The following values are all machine-learning estimates of the named functional's results, rather than calculations or measurements. Some random noise has been added.

Our estimated r2SCAN estimate of the interfacial dopant segregation energy for Mg on a host lattice site at the interface that SiGe(100) forms with Er (remark: an idealized interface) is -2.0 eV.
Estimated r2SCAN predicts the dopant segregation energy (best interface site relative to the semiconductor interior, negative if the interface is preferred) for an extra Pt atom between lattice sites at an interface site in the PdGa5/Si(100) stack (remark: an idealized interface) to be -3.0 eV.
What does estimated HSE06 give for the pair binding energy (isolated defects minus complex) for neutral pair from neutral constituents of the Au$_{\mathrm{i}}$–B$_{\mathrm{i}}$ complex in zinc-blende Si$_{0.5}$Ge$_{0.5}$ (F-43m, an ordered alloy)? 1.6 eV.
If estimated HSE06 is used for a vacancy of Ce next to interstitial H in ceria (CeO2) (Fm-3m), the resulting binding energy (positive if they attract) (between neutral defects) is about 3.29 eV.
Note on the complex formed by Al substituting for Cu and a Ta interstitial defect in cuprite Cu$_2$O: E$_b$ for neutral defects (> 0 is attractive) with estimated HSE06 is about 0.5 eV.
Estimated r2SCAN predicts the best-site segregation energy (interface minus semiconductor interior) for Se on a host lattice site at the Si(100) face beneath a layer of Cu2As (remark: an idealized interface) to be -0.8 eV.
For the Pd(001)/rock salt-type TiN(001) boundary decorated with 8.4 atoms/nm² of S (remark: this method has passed no lab check, and failed one on pairs that react), we find the estimated r2SCAN+rVV10 work of separation after relaxation to be about 1.65 J/m².
For reference, the estimated HSE06 association energy (> 0 is attractive) for neutral defects for Pt on La's site next to Si on O's site in hexagonal La2O3 (P-3m1) is 4.59 eV.
With exchange and correlation described by estimated r2SCAN, the relaxed separation energy per unit area for Ru(0001) bonded to Sr-terminated orthorhombic perovskite-type SrSnO3(010) with an amount of F equivalent to 0.40 ML in between (remark: not checked against measurements) is 0.7 J/m².
